Crystal & Symmetry & Theory & Remark & Result \\
\hline
SrMg$_2$H$_6$ (001) surface & #123 & ML-r²SCAN & - & surface energy 0.51 J/m² \\
CdPdCl$_6$ & #163 & ML-HSE & - & predicted band gap 2.65 eV \\
BaSm$_2$Te$_{16}$Rh$_{10}$ & #11 & ML-HSE & 4f levels left out & predicted band gap 0.00 eV \\
PrScO$_3$(100) [Pnma]/CdTe(110) [F$\bar{4}$3m] & - & ML-r²SCAN+rVV10 & this method failed a lab check & work of separation 0.56 J/m² \\